Output of a DFT surrogate for real and hypothetical materials.

With ML-HSE06, we obtain for the (10-14) face of Na2CuP (space group R-3, no. 148) (from the bulk band edges) a VBM depth below vacuum of 3.1 eV.

With ML-r2SCAN with HSE06 band edges, we obtain for Se on Zn's site in MgZn2Se3 (space group Imm2) (remark: further charges may be stable) a (1+/0) donor level above the valence band of 0.7 eV.